Surrogate-model predictions

## C15 YRh2(100) grown on cubic MgS(100)
ML-predicted r2SCAN+rVV10 results
remark: this method failed a lab check: work of separation
W_sep: 1.4 J/m²

## fcc Cu(100) grown on rhombohedral LiCoO2(10-14)
ML-predicted r2SCAN+rVV10 results
remark: this method failed a lab check: work of separation
W_sep: 1.6 J/m²

## Fm-3m Pt(111) on P-3m1 NiTe2(0001)
ML-predicted r2SCAN+rVV10 results
W_sep: 2.2 J/m²

## orthorhombic Zn2SnO4(100) [spinel (110)] grown on cubic GaSb(110)
ML-predicted r2SCAN+rVV10 results
W_sep: 1.3 J/m²

## hexagonal Tm(10-10) grown on cubic CoGa(111)
ML-predicted r2SCAN+rVV10 results
W_sep: 4.1 J/m²

## cubic V3Sb(110) grown on cubic Rb2Se(110)
ML-predicted r2SCAN+rVV10 results
remark: this method failed a lab check: work of separation
W_sep: 1.1 J/m²

## cubic YZn(110) grown on orthorhombic Rh2S3(100)
ML-predicted r2SCAN+rVV10 results
remark: this method failed a lab check: work of separation
W_sep: 2.9 J/m²

## tetragonal CuAl2(101) grown on rock-salt KH(100)
ML-predicted r2SCAN+rVV10 results
remark: this method failed a lab check: work of separation
W_sep: 0.7 J/m²